Compound	Symmetry	Case	Theory	Remark	Result
amorphous Ta44Al42Sb14 oxide	-	-	an ML model of a learned potential	-	ρ 5.27 g/cm^3
amorphous Al₄Se₇₆Sr₂₀	-	-	ML-r²SCAN	a learned potential made the glass	static dielectric constant 12.7
Hf2Ta2AsN	P222	(311) surface	ML-RPBE	-	RPBE adsorption energy of N -2.63 eV
amorphous B₀.₃₇Si₀.₃₇Zn₀.₂₆O₁.₅₅₅	-	-	ML-r²SCAN	a learned potential made the glass	static dielectric constant 5.44
Ba7In36Ag2B2Pd30	I-4m2	-	ML-r²SCAN	-	bulk modulus B_0 82 GPa
film of a-B₀.₆Zn₀.₄O₀.₉₅N₀.₂₄ on 4H-SiC	-	-	ML-r2SCAN with hybrid band edges	a learned potential made the glass; this method failed a lab check	conduction-edge offset (B₀.₆Zn₀.₄O₀.₉₅N₀.₂₄ minus 4H-SiC) 0.97 eV
Ca₂VO₃	P3̄m1	-	ML-r²SCAN	-	direction-averaged phonon thermal conductivity of the isotopically pure crystal at 300 K from the Boltzmann transport equation with r2SCAN 25.5 W m⁻¹ K⁻¹
ScNb₁₂Pd₁₄	P4/m	-	ML-r²SCAN	-	shear modulus of elasticity 73 GPa
orthorhombic CaTi₂O₄(001)/tetragonal manganese dioxide (100)	-	-	ML-r2SCAN+rVV10 with HSE06 band edges	this method failed a lab check	Schottky barrier to the conduction band 0.27 eV
Ta6MoW2O21	Amm2	-	ML-r2SCAN+rVV10	-	shear modulus of elasticity 99 GPa
monolayer MoTe2 on NiSi2(111)	-	-	ML-r2SCAN+rVV10	-	work of adhesion W_adh for rigid separation 0.44 J m-2
Co₂NiBe₃(100) slab	C2/m	-	ML-r²SCAN	-	work function Φ 4.80 eV